Estimated by a model fitted to DFT

## TiO2(100) [P42/mnm] on top of LaNbO4(010) [C2/c]
ML-r2SCAN+rVV10 results
work of separation: 0.69 J/m2

## Pm-3n Cr3Si(110) on P4/mmm TaRu(101)
ML-r2SCAN+rVV10 results
work of separation: 5.39 J/m2

## Ibam Ti6Ge5(110) on P4/mbm Hf3Si2(100)
ML-r2SCAN+rVV10 results
work of separation: 3.17 J/m2

## CuAl2(110) [I4/mcm] on top of PbBr2(001) [Pnma]
ML-r2SCAN+rVV10 results
remark: this method failed a lab check: work of separation
work of separation: 0.67 J/m2

## Ti3InN(111) [Pm-3m] on top of Ba2MgWO6(111) [Fm-3m]
ML-r2SCAN+rVV10 results
remark: this method failed a lab check: work of separation
work of separation: 1.75 J/m2

## TiAl(101) on SiC(10−10) (4H structure)
ML-r2SCAN+rVV10 results
remark: this method failed its lab check
work of separation: 3.25 J/m2

## SrIn2P2(0001) [P63/mmc] on top of CaGa4O7(110) [C2/c]
ML-r2SCAN+rVV10 results
work of separation: 1.63 J/m2

## Ta5B6(010) [Cmmm] on top of MgSe2(100) [Pa-3]
ML-r2SCAN+rVV10 results
remark: this method failed a lab check: work of separation
work of separation: 1.38 J/m2

## Fm-3m Co2FeAl(100) on P4/mmm MnPd(101)
ML-r2SCAN+rVV10 results
work of separation: 3.52 J/m2

## BeAl2O4(100) [Pnma] on top of SrAgP(10-12) [P63/mmc]
ML-r2SCAN+rVV10 results
work of separation: 2.23 J/m2

## TiN(100) [Fm-3m] on top of MnPd(101) [P4/mmm]
ML-r2SCAN+rVV10 results
work of separation: 1.83 J/m2

## Ta3AlC2(0001) [P63/mmc] on top of GeS(100) [Pnma]
ML-r2SCAN+rVV10 results
remark: this method failed a lab check: work of separation
work of separation: 2.72 J/m2

## Ir3Ge7(100) [Im-3m] on top of BaO(100) [Fm-3m]
ML-r2SCAN+rVV10 results
remark: this method failed a lab check: work of separation
work of separation: 1.06 J/m2

## I4/mmm TiAl3(001) on Pm-3m TmMg(110)
ML-r2SCAN+rVV10 results
work of separation: 2.74 J/m2

## TiO2(101) [P42/mnm] on top of MgBe2N2(10-11) [P-3m1]
ML-r2SCAN+rVV10 results
work of separation: 1.26 J/m2

## TaN(10-11) [P-6m2] on top of Ti5Si3(10-10) [P63/mcm]
ML-r2SCAN+rVV10 results
work of separation: 4.31 J/m2

## CaMg2Sb2(10-11) [P-3m1] on top of CaMg2Bi2(10-11) [P-3m1]
ML-r2SCAN+rVV10 results
work of separation: 1.05 J/m2

## SmRh(110) [Pm-3m] on top of LaOS(201) [Cmce]
ML-r2SCAN+rVV10 results
remark: this method failed a lab check: work of separation
work of separation: 2.08 J/m2

## MoS2(0001) [R3m] on top of AlF3(11-20) [R-3c]
ML-r2SCAN+rVV10 results
work of separation: 0.23 J/m2

## P63/mmc Mg(10-11) on Pbca HfO2(011)
ML-r2SCAN+rVV10 results
remark: this method failed a lab check: work of separation
work of separation: 1.49 J/m2

## MgPSe3(0001) [R-3] on top of YI3(0001) [R-3]
ML-r2SCAN+rVV10 results
work of separation: 0.18 J/m2

## Cmcm TiSi2(021) on Fdd2 Sr3As4(010)
ML-r2SCAN+rVV10 results
remark: this method failed a lab check: work of separation
work of separation: 1.13 J/m2

## P6222 NbGe2(0001) on Im-3m Li(100)
ML-r2SCAN+rVV10 results
work of separation: 1.75 J/m2

## PdTe2(0001) [P-3m1] on top of PtSn2(111) [Fm-3m]
ML-r2SCAN+rVV10 results
work of separation: 0.73 J/m2

## P-3m1 PtSe2(0001) on Fm-3m Rh2P(111)
ML-r2SCAN+rVV10 results
work of separation: 1.56 J/m2

## Ru2B3(10-10) [P63/mmc] on top of Ir(110) [Fm-3m]
ML-r2SCAN+rVV10 results
work of separation: 4.87 J/m2

## Pn-3m SiC2N4(110) on P4/nmm BaHBr(001)
ML-r2SCAN+rVV10 results
work of separation: 0.26 J/m2

## HfGeTe4(010) [Cmc21] on top of BaB2Se6(001) [Cmce]
ML-r2SCAN+rVV10 results
work of separation: 0.2 J/m2

## Er(0001) [P63/mmc] on top of TiRu(111) [Pm-3m]
ML-r2SCAN+rVV10 results
work of separation: 3.96 J/m2

## TaAs(001) [I41md] on top of AlF3(10-14) [R-3c]
ML-r2SCAN+rVV10 results
remark: this method failed a lab check: work of separation
work of separation: 0.36 J/m2

## Nb2Se3(10-1) [P21/m] on top of PdCoO2(01-12) [R-3m]
ML-r2SCAN+rVV10 results
work of separation: 0.67 J/m2

## Pt2Si(100) [I4/mmm] on top of VIr3(100) [Pm-3m]
ML-r2SCAN+rVV10 results
work of separation: 4.82 J/m2